Estimates, from a fitted model

ML-estimated high-frequency dielectric constant
NiK$_5$HO$_4$ | 2.77
Al$_{0.91}$In$_{0.09}$N | 4.32
As$_{0.1}$P$_{0.9}$ | 10.5
KRb2F3 | 1.94
Al$_2$BaB$_2$S$_7$ | 4.49
Li$_2$BaSiS$_4$ | 4.40
Ir$_{0.67}$Te$_{0.7}$S$_{1.3}$ | 13.5
Eu3Ho2O7 | 4.09